All values below are estimates from a machine-learned model of what the named method would give, not calculations or measurements. Some random noise has been added.

According to estimated hybrid DFT (HSE06), the binding energy (neutral pair relative to its separate neutral parts, positive if bound) for 1L-MoTe2 containing phosphorus substituting for Mo and an added gold atom on top of the layer as nearest neighbours equals 2.4 eV.
With the estimated DFT (r2SCAN) functional, the work of separation (relaxed, with the impurity staying on whichever surface gives the lower energy) for the Ru(0001)-on-Si3N4(10-10) (β-silicon nitride structure) interface carrying 12.5 atoms of carbon per square nanometre (remark: not checked against measurements) works out to 2.30 J m⁻².
Turning to an interstitial ruthenium atom located at the Si(001)/Mg boundary (remark: an idealized interface), the estimated DFT (r2SCAN) segregation energy (final minus initial energy as the dopant leaves the semiconductor interior for the best interface site) amounts to about -2.2 eV.
The estimated DFT (r2SCAN) prediction for the dopant segregation energy (best interface site relative to the semiconductor interior, negative if the interface is preferred) of the B_i defect at the plane of contact between a-Si0.9Ge0.1O2 and Si(001) (remark: an idealized interface; a learned potential made the glass) is -2.0 eV.
With exchange and correlation described by estimated DFT (r2SCAN), the relaxed work of separation (cost per unit area of detaching the film, with the impurity on the more favourable face) for the Cu(111)/TaSi2(0001) (C40 structure) interface with 12.7 atoms/nm² of nitrogen (remark: not checked against measurements) is about 1.2 J m⁻².
Estimated hybrid DFT (HSE06) puts the total binding energy (neutral cluster relative to all its separate neutral parts, positive if bound) for the AlSn2V cluster in germanium (Ge) at about 2.1 eV.
Based on estimated r²SCAN+rVV10, the relaxed interfacial work of separation for the In(101)/YAlO3(100) (orthorhombic perovskite structure) boundary decorated with an amount of fluorine equivalent to 1/4 ML (remark: this method failed a lab check: a work of adhesion's change between two substrates) is estimated at 1.6 J m⁻².
For F on Si's site next to interstitial Nb in diamond cubic Si (Fd-3m), estimated hybrid DFT (HSE06) gives the binding energy (positive if they attract) (between neutral defects) as 2.4 eV.
The short answer is that the estimated hybrid DFT (HSE06) binding energy of the complex (neutral pair from neutral constituents, > 0 is attractive) for the Na_i–Bi_Sn complex in α-SnO is about 0.3 eV.
Question: For a defect pair of a Fe substitutional on Al and a Zr substitutional on Al in rhombohedral perovskite AlLaO$_{3}$, what is the binding energy (positive if they attract) (between neutral defects) in estimated hybrid DFT (HSE06)? Answer: 0.85 eV.
Next is a pair made of Hf at an interstitial site and a Cu substitutional on Si in zinc-blende SiGe (modeled as an ordered alloy), where estimated hybrid DFT (HSE06) puts the binding energy (positive if they attract) (between neutral defects) at 2.4 eV.
Checked the estimated hybrid DFT (HSE06) binding energy (positive if they attract) (between neutral defects) for a Mn–vacancy defect pair (Mn<sub>Ga</sub>–V<sub>As</sub>) in gallium(III) arsenide and got 0.48 eV.
The estimated r²SCAN+rVV10 number for the impurity-modified work of separation of Ca(111)/TiN(110) (rock salt structure) with a sheet density of 4.0e14 chlorine atoms per cm² between film and substrate (remark: this method has passed no lab check, and failed one on pairs that react) is about 2.3 J m⁻².
